Within ML-hybrid DFT (HSE06), the point defect Cu_Ca in Ca3GeO in Pm-3m (remark: further charges may be stable) is found to have a transition level below conduction band (+1/0) of 0.67 eV.
Within ML-hybrid DFT (HSE06), the point defect Ag_Sn in Ag2Ba3MgS19Sn7 in I-4 (remark: further charges may be stable) is found to have a transition level below conduction band (+1/0) of 2.02 eV.